Neural-network predictions for known or invented materials:

ML-r2SCAN+U and HSE06 run on SrAg2MnMo2O8 (space group #15) finished: combined IR intensity of all vibrational modes = 11420 km/mol
ML-r²SCAN run on SiPb6Se3O14 (space group #217) finished: combined IR intensity of all vibrational modes = 18486 km/mol
ML-r²SCAN run on CsCoUO2(PO4)2 (space group #2) finished: combined IR intensity of all vibrational modes = 11683 km/mol
ML-r2SCAN+rVV10 and HSE06 run on RuOF2 (space group #71) finished: combined IR intensity of all vibrational modes = 8787 km/mol
ML-r²SCAN run on strontium nitride bromide (space group #166) finished: combined IR intensity of all vibrational modes = 2398 km/mol
ML-r2SCAN+rVV10 and PBEsol run on Zn2TeSe (space group #115) finished: combined IR intensity of all vibrational modes = 625 km/mol
ML-r2SCAN+rVV10 and r2SCAN run on BaLi2GeSe3Te (space group #8) finished: combined IR intensity of all vibrational modes = 1756 km/mol
ML-r2SCAN and HSE06 run on Hg2AlCr3Te8 (space group #166) finished: combined IR intensity of all vibrational modes = 2447 km/mol
ML-r²SCAN run on Ba4In2Sb2Se9S3 (space group C2/c) finished: combined IR intensity of all vibrational modes = 4370 km/mol
ML-r2SCAN+rVV10 and r2SCAN run on Al2Te2S (space group #160) finished: combined IR intensity of all vibrational modes = 2048 km/mol
ML-r²SCAN run on Pb4HfO6 (space group #9) finished: combined IR intensity of all vibrational modes = 10909 km/mol
ML-r2SCAN+U and HSE06 run on SrBeO2 (space group #123) finished: combined IR intensity of all vibrational modes = 2978 km/mol
ML-r2SCAN+U and HSE06 run on SrFeS2 (space group #123) finished: combined IR intensity of all vibrational modes = 1465 km/mol
ML-r²SCAN run on SrLaAl3O7 (space group #35) finished: combined IR intensity of all vibrational modes = 8134 km/mol
ML-r2SCAN+rVV10 and r2SCAN run on potassium lanthanum sulfide (space group #194) finished: combined IR intensity of all vibrational modes = 1533 km/mol
ML-r2SCAN+rVV10 and r2SCAN run on Sr2CdZn2Te5 (space group #119) finished: combined IR intensity of all vibrational modes = 1735 km/mol
ML-r2SCAN+U and HSE06 run on CaCdSi2O6 (space group #15) finished: combined IR intensity of all vibrational modes = 6763 km/mol
ML-r²SCAN run on Tl7Bi3Se7O19 (space group #47) finished: combined IR intensity of all vibrational modes = 20453 km/mol
ML-r2SCAN and HSE06 run on Ga2Cu3AsSO7 (space group Pm) finished: combined IR intensity of all vibrational modes = 7863 km/mol
ML-r²SCAN run on Na(Si2H5O2N)(NO3) (space group #9) finished: combined IR intensity of all vibrational modes = 8725 km/mol
ML-r²SCAN run on Lu2(HVO3)3 (space group #176) finished: combined IR intensity of all vibrational modes = 19072 km/mol
ML-r²SCAN run on Na7NbP4 (space group #31) finished: combined IR intensity of all vibrational modes = 3640 km/mol
ML-r²SCAN run on BiCrO4F (space group #12) finished: combined IR intensity of all vibrational modes = 7217 km/mol
ML-r2SCAN+U and HSE06 run on MnIn2Fe2Ni3O11 (space group #11) finished: combined IR intensity of all vibrational modes = 14484 km/mol